Neural-network predictions for materials that may not exist (not calculations)

melt-quenched amorphous Te$_{19.8}$Nb$_{11.6}$O$_{68.6}$ by ML-r²SCAN+rVV10 (remark: a learned potential made the glass) -> volumetric mass density 5.14 g/cm3
melt-quenched amorphous Sn$_{20.3}$Sr$_{15.6}$In$_{3.1}$O$_{60.9}$ by ML-r²SCAN+rVV10 (remark: a learned potential made the glass) -> volumetric mass density 5.68 g/cm3
amorphous Zr51N40Hf9 oxide by ML-r²SCAN+rVV10 (remark: a learned potential made the glass) -> volumetric mass density 5.17 g/cm3
amorphous Al63Si18B14Sr5 oxide by ML-r²SCAN+rVV10 (remark: a learned potential made the glass) -> volumetric mass density 2.88 g/cm3
melt-quenched amorphous Ti$_{13.1}$Al$_{11.9}$Ba$_{9.6}$Si$_{3.9}$O$_{61.5}$ by ML-r²SCAN+rVV10 (remark: a learned potential made the glass) -> volumetric mass density 3.89 g/cm3
melt-quenched amorphous germanium-arsenic-tellurium-selenium (36 at.% Ge, 14 at.% As, 23 at.% Te and 27 at.% Se) by ML-r²SCAN+rVV10 (remark: a learned potential made the glass) -> volumetric mass density 4.92 g/cm3
melt-quenched amorphous Si$_{29.2}$Na$_{8.2}$O$_{62.5}$ by ML-r²SCAN+rVV10 (remark: a learned potential made the glass) -> volumetric mass density 2.29 g/cm3
amorphous cobalt-nickel-tantalum-boron (34 at.% Co, 27 at.% Ni, 16 at.% Ta and 23 at.% B) by ML-DFT (r2SCAN) (remark: a learned potential made the glass) -> volumetric mass density 10.59 g/cm3
amorphous Sr59Si29Nb12 oxide by ML-r²SCAN+rVV10 (remark: a learned potential made the glass) -> volumetric mass density 4.10 g/cm3
melt-quenched amorphous Ta$_{22.2}$Sn$_{7.4}$O$_{70.4}$ by ML-r²SCAN+rVV10 (remark: a learned potential made the glass) -> volumetric mass density 7.36 g/cm3
melt-quenched amorphous Al$_{18.7}$Hf$_{16.5}$La$_{1.5}$O$_{63.3}$ by ML-r²SCAN+rVV10 (remark: a learned potential made the glass) -> volumetric mass density 6.62 g/cm3
melt-quenched amorphous Sr$_{26.5}$Sn$_{10.2}$W$_{4.1}$O$_{59.2}$ by ML-r²SCAN+rVV10 (remark: a learned potential made the glass) -> volumetric mass density 5.27 g/cm3
melt-quenched amorphous B$_{14.4}$Al$_{13.3}$Si$_{10.2}$O$_{62}$ by ML-r²SCAN+rVV10 (remark: a learned potential made the glass) -> volumetric mass density 2.29 g/cm3
amorphous copper-zirconium-phosphorus (71 at.% Cu, 14 at.% Zr and 15 at.% P) by ML-DFT (r2SCAN) (remark: a learned potential made the glass) -> volumetric mass density 7.77 g/cm3
melt-quenched amorphous tantalum-germanium-silicon (21 at.% Ta, 8 at.% Ge and 71 at.% Si) by ML-DFT (r2SCAN) (remark: a learned potential made the glass) -> volumetric mass density 6.81 g/cm3
melt-quenched amorphous Nb$_{14.4}$Hf$_{11.8}$La$_{5.7}$O$_{68.1}$ by ML-r²SCAN+rVV10 (remark: a learned potential made the glass) -> volumetric mass density 6.47 g/cm3
amorphous Co53Si27Zr20 oxide by ML-r²SCAN+rVV10 (remark: a learned potential made the glass) -> volumetric mass density 4.40 g/cm3
melt-quenched amorphous niobium-arsenic-tellurium-selenium (20 at.% Nb, 20 at.% As, 44 at.% Te and 16 at.% Se) by ML-r²SCAN+rVV10 (remark: a learned potential made the glass) -> volumetric mass density 5.30 g/cm3
melt-quenched amorphous germanium-antimony-selenium-sulfur (12 at.% Ge, 22 at.% Sb, 14 at.% Se and 52 at.% S) by ML-r²SCAN+rVV10 (remark: a learned potential made the glass) -> volumetric mass density 3.72 g/cm3
amorphous Ga13Se59S11Te17 by ML-r²SCAN+rVV10 (remark: a learned potential made the glass) -> volumetric mass density 4.51 g/cm3
amorphous cobalt-iron-chromium-niobium (55 at.% Co, 29 at.% Fe, 9 at.% Cr and 7 at.% Nb) by ML-DFT (r2SCAN) (remark: a learned potential made the glass) -> volumetric mass density 8.31 g/cm3
melt-quenched amorphous Si$_{33.5}$Ca$_{5.4}$O$_{38.5}$N$_{22.6}$ by ML-r²SCAN+rVV10 (remark: a learned potential made the glass) -> volumetric mass density 2.69 g/cm3
melt-quenched amorphous zinc-silicon-selenium (34 at.% Zn, 11 at.% Si and 55 at.% Se) by ML-r²SCAN+rVV10 (remark: a learned potential made the glass) -> volumetric mass density 4.38 g/cm3
melt-quenched amorphous Al$_{33.4}$B$_{10.4}$Si$_{1.4}$O$_{28}$N$_{26.9}$ by ML-r²SCAN+rVV10 (remark: a learned potential made the glass) -> volumetric mass density 2.90 g/cm3
melt-quenched amorphous germanium-tellurium-selenium (7 at.% Ge, 50 at.% Te and 43 at.% Se) by ML-r²SCAN+rVV10 (remark: a learned potential made the glass) -> volumetric mass density 5.10 g/cm3
amorphous Sb21S48Se31 by ML-r²SCAN+rVV10 (remark: a learned potential made the glass) -> volumetric mass density 3.83 g/cm3
melt-quenched amorphous germanium-antimony-tellurium-sulfur (23 at.% Ge, 31 at.% Sb, 24 at.% Te and 22 at.% S) by ML-r²SCAN+rVV10 (remark: a learned potential made the glass) -> volumetric mass density 5.11 g/cm3
amorphous Zr78Ta14Mn8 by ML-DFT (r2SCAN) (remark: a learned potential made the glass) -> volumetric mass density 7.70 g/cm3
melt-quenched amorphous Al$_{20.1}$Si$_{14.7}$K$_{3.9}$O$_{61.4}$ by ML-r²SCAN+rVV10 (remark: a learned potential made the glass) -> volumetric mass density 2.53 g/cm3
melt-quenched amorphous Si$_{29.1}$Mg$_{10.8}$O$_{42}$N$_{18}$ by ML-r²SCAN+rVV10 (remark: a learned potential made the glass) -> volumetric mass density 2.74 g/cm3
amorphous silver-aluminum-antimony (42 at.% Ag, 21 at.% Al and 37 at.% Sb) by ML-r²SCAN+rVV10 (remark: a learned potential made the glass) -> volumetric mass density 6.86 g/cm3
amorphous Si51Ni49 oxide by ML-r²SCAN+rVV10 (remark: a learned potential made the glass) -> volumetric mass density 3.31 g/cm3